Estimates, from a fitted model

# ML-estimated Debye θ [kelvins]; ML-estimated formation enthalpy [eV/atom]
TaPtSi₀.₇Ga₀.₃ (Pnma) | 290 -0.67
Ni₀.₈₄₁₅Co₀.₀₀₈₅V₂Se₄ | 270 -0.76
CaLiSb | 300 -1.0
GePt₂Zr | 220 -0.9
Os₄Sb₁₂Y | 270 -0.23
As₂Cd₄P₃ (Pa-3) | 230 -0.17
Cd₂Pd₄Sr | 250 -0.49
HfLu₀.₆Yb₁.₄ (P6₃/mmc) | 160 -0.06